Surrogate-model predictions

[ML-estimated r²SCAN+rVV10] SnSe(010) (Cmcm)/trigonal MgCl2(0001) stack: work of separation = 0.2 J/m²
[ML-estimated r²SCAN+rVV10] cubic Ag(100)/orthorhombic SiSe2(110) stack (remark: this method failed a lab check: work of separation): work of separation = 0.4 J/m²
[ML-estimated r²SCAN+rVV10] cubic Yb(110)/cubic CaF2(110) stack (remark: this method failed a lab check: work of separation): work of separation = 1.2 J/m²
[ML-estimated r²SCAN+rVV10] cubic Fe(110)/tetragonal MgTa2O6(100) stack (remark: this method failed a lab check: work of separation): work of separation = 1.7 J/m²
[ML-estimated r²SCAN+rVV10] P6/mmm ScB2(11-20) on Pnma LaAsTe(001) (remark: this method failed a lab check: work of separation): work of separation = 1.5 J/m²
[ML-estimated r²SCAN+rVV10] cubic TmNiSb(110)/tetragonal AgAlTe2(110) stack: work of separation = 1.5 J/m²
[ML-estimated r²SCAN+rVV10] orthorhombic Cu2SnTe3(010)/cubic PdCu3(100) stack: work of separation = 1.7 J/m²
[ML-estimated r²SCAN+rVV10] cubic Rh(110)/cubic LaMg2(110) stack: work of separation = 4.2 J/m²
[ML-estimated r²SCAN+rVV10] cubic AuZn(110)/orthorhombic Ta5B6(010) stack: work of separation = 3.1 J/m²
[ML-estimated r²SCAN+rVV10] cubic ZnSe(100)/tetragonal Ga2AsP(112) [zincblende (110)] stack: work of separation = 0.5 J/m²
[ML-estimated r²SCAN+rVV10] cubic PdGa(100)/orthorhombic SrNbO3(010) stack: work of separation = 1.6 J/m²
[ML-estimated r²SCAN+rVV10] cubic Mo(111)/hexagonal TaB2(0001) stack: work of separation = 4.6 J/m²
[ML-estimated r²SCAN+rVV10] cubic BN(111)B/hexagonal BaAgP(0001) stack: work of separation = 1.4 J/m²
[ML-estimated r²SCAN+rVV10] Fm-3m K2O(110) on P21/m ZrS3(001): work of separation = 0.5 J/m²
[ML-estimated r²SCAN+rVV10] R-3 BaSnF6(10-10) on Pm-3m Sr3BiN(100): work of separation = 1.2 J/m²
[ML-estimated r²SCAN+rVV10] tetragonal MnO2(110)/cubic ZnS(100) stack: work of separation = 1 J/m²
[ML-estimated r²SCAN+rVV10] P-3m1 CaCd2P2(10-11) on I-42d MgGeAs2(110): work of separation = 0.6 J/m²
[ML-estimated r²SCAN+rVV10] I41md TaP(103) on R-3m PtCoO2(01-12): work of separation = 1.9 J/m²
[ML-estimated r²SCAN+rVV10] hexagonal NbSe2(0001)/rhombohedral Sb2Te2Se(0001) stack (remark: this method failed a lab check: work of separation): work of separation = 0.3 J/m²
[ML-estimated r²SCAN+rVV10] tetragonal TaRu(101)/TiSi2(021) (Cmcm) stack: work of separation = 3.9 J/m²
[ML-estimated r²SCAN+rVV10] hexagonal Ti2GaC(0001)/orthorhombic ScSi(001) stack: work of separation = 3.2 J/m²
[ML-estimated r²SCAN+rVV10] hexagonal Re(10-11)/tetragonal BaO2(110) stack (remark: this method failed a lab check: work of separation): work of separation = 1.6 J/m²
[ML-estimated r²SCAN+rVV10] tetragonal TiSb2(101)/hexagonal LaZn5(10-10) stack: work of separation = 2.1 J/m²
[ML-estimated r²SCAN+rVV10] P-3m1 PtSe2(0001) on P6/mmm HfB2(0001): work of separation = 2.7 J/m²
[ML-estimated r²SCAN+rVV10] P63/mmc Ti2AlN(0001) on P42/nmc ZrO2(100) (remark: this method failed a lab check: work of separation): work of separation = 2.6 J/m²
[ML-estimated r²SCAN+rVV10] hexagonal NiSb(10-10)/orthorhombic ZrPtGe(101) stack: work of separation = 2.4 J/m²
[ML-estimated r²SCAN+rVV10] Cmcm ZrSi(010) on Pna21 ZnGeN2(100) (remark: this method failed a lab check: work of separation): work of separation = 2.3 J/m²
[ML-estimated r²SCAN+rVV10] cubic Fe3Si(100)/cubic Co2MnSi(111) stack: work of separation = 4.8 J/m²
[ML-estimated r²SCAN+rVV10] I4/mmm SrGa4(103) on I-42d CuPN2(101) (remark: this method failed a lab check: work of separation): work of separation = 2.2 J/m²
[ML-estimated r²SCAN+rVV10] hexagonal RhTe(10-10)/cubic CdS(100) stack (remark: this method failed a lab check: work of separation): work of separation = 1 J/m²
[ML-estimated r²SCAN+rVV10] Mo(110) on YPO4(100) (zircon structure) (remark: this method failed a lab check: a work of adhesion's change between two substrates): work of separation = 1.1 J/m²
[ML-estimated r²SCAN+rVV10] P63/mmc Ru(10-11) on P-3m1 La2O2Se(0001) (remark: this method failed a lab check: work of separation): work of separation = 1.5 J/m²